Task: estimate the ML-r2SCAN meta-GGA result for the (010) surface of Li2HfWN4 in Pmn21 (from the bulk band edges).
Answer: ionization potential 5.17 eV

Task: estimate the ML-r2SCAN meta-GGA result for the (010) surface of SrFe2O4 in Pmna (from the bulk band edges).
Answer: ionization potential 5.13 eV

Task: estimate the ML-HSE06 hybrid DFT result for the (201) surface of Li2FeBr4 in Cmmm (from the bulk band edges).
Answer: ionization potential 6.60 eV

Q: What does ML-HSE06 hybrid DFT give for the (11-1) facet of monoclinic AgNi(GeO3)2 in #15 (from the bulk band edges)?
A: The ionization potential is 7.69 eV.

Q: What does ML-HSE06 hybrid DFT give for the (112) facet of tetragonal Ba2ZnMoO6 in #87 (from the bulk band edges)?
A: The ionization potential is 7.05 eV.

Task: estimate the ML-HSE06 hybrid DFT result for the (001) facet of orthorhombic SrZrSe3 in #62 (from the bulk band edges).
Answer: ionization potential 5.58 eV

Task: estimate the ML-r²SCAN+U result for the (11-20) facet of rhombohedral ZnMoCl6 in #148 (from the bulk band edges).
Answer: ionization potential 7.29 eV

Q: What does ML-r²SCAN+U give for the (101) facet of monoclinic HgV(SbO4)2 in #12 (from the bulk band edges)?
A: The ionization potential is 6.80 eV.